Crystal & Space group & System & Method & Result \\
\hline
VMg2PoO6 & P1 & - & ML-r2SCAN+U shifted to the HSE06 gap & ideal solar cell efficiency for a 0.5 μm thick absorber with direct absorption only 13 % \\
IrRhMg2N2 & Pmmm & - & ML-r²SCAN & C13 89 GPa \\
La2Rh3CoGe4 & P-4m2 & - & ML-r²SCAN & C12 80 GPa \\
ZrAg3I7 & Cm & - & ML-r2SCAN+rVV10 shifted to the HSE06 gap & optical birefringence at 589 nm 0.17 \\
RaSr7Sn8Te8O8 & Pnma & - & ML-r2SCAN+rVV10 & Poisson ratio 0.27 \\
SrCdS2 & I4/m & - & ML-r2SCAN+rVV10 & mh* (ab plane) 1.9 m_0 \\
Mo2Gd4BaO16 & P4 & neutral vacant Gd site, Gd-rich conditions & ML-r²SCAN & change in total magnetization 4.6 Bohr magnetons \\
Ga5Au2 & P63/mmc & - & ML-r²SCAN & ε″ (interband, 1.25 eV) 55 \\